Compound	Symmetry	Theory	Formation energy per atom [eV atom⁻¹]
SrY5InCu6Bi	R3	ML-DFT (r2SCAN)	-0.34
cubic Ru4YAs12	Im-3, no. 204	ML-DFT (r2SCAN)	-0.51
monoclinic Fe2Zn4O7	P2/m, no. 10	ML-r²SCAN+U	-1.62
hexagonal ordered W0.5Mo0.5Ru3	P-6m2, no. 187	ML-DFT (r2SCAN)	-0.05
tetragonal Zn3Ta2	I4/mmm, no. 139	ML-DFT (r2SCAN)	-0.02
orthorhombic In2MnAsO8	Cmmm, no. 65	ML-r²SCAN+U	-1.58
orthorhombic GaYLuSbO7	Imma, no. 74	ML-DFT (r2SCAN)	-2.81
orthorhombic Zn12Sc18Y8B29	Pmna, no. 53	ML-DFT (r2SCAN)	-0.65
orthorhombic Ti2Zn2Si6TcNi	C222, no. 21	ML-DFT (r2SCAN)	-0.42
Mo2NiAlB8	P6/mmm	ML-DFT (r2SCAN)	-0.22
LiLa2MoO6	P21/c	ML-DFT (r2SCAN)	-3.02
Tm3Al8Ga7Ir3	P-4m2	ML-DFT (r2SCAN)	-0.62
triclinic MoCs10As14O3SI2	P1, no. 1	ML-r²SCAN+rVV10	-0.93
Li4CdZnLa4Se4S6	C2	ML-r²SCAN+rVV10	-1.85
La2MgY2	Cmmm	ML-DFT (PBEsol)	-0.01
tetragonal Pt3Cr9VZr2	I-42m, no. 121	ML-DFT (r2SCAN)	-0.20
monoclinic HoRbP2O7	P2_1/c, no. 14	ML-r²SCAN+rVV10	-2.96
orthorhombic Y3Zn3SbPd9	Pmma, no. 51	ML-DFT (r2SCAN)	-0.77
Na4Fe7Ni2AsO18	P-1	ML-r²SCAN+U	-1.56
tetragonal MgTm5Pr2Sb7	P-4m2, no. 115	ML-r²SCAN+rVV10	-1.24
tetragonal Sn4Cu2La3	P4/mmm, no. 123	ML-DFT (r2SCAN)	-0.68
orthorhombic FeCrC2	Pnnm, no. 58	ML-DFT (r2SCAN)	0.21
orthorhombic CdNi2Sc6	Immm, no. 71	ML-DFT (r2SCAN)	-0.30
orthorhombic Al2MgSb2Te	Imm2, no. 44	ML-r²SCAN+rVV10	-0.44